Properties predicted by machine learning (not first-principles results)

We ran ML-r²SCAN on a neutral vacant calcium site in BaCa2Ge2 in P2_1/m (calcium-rich environment) and found that its formation enthalpy is 2.08 eV.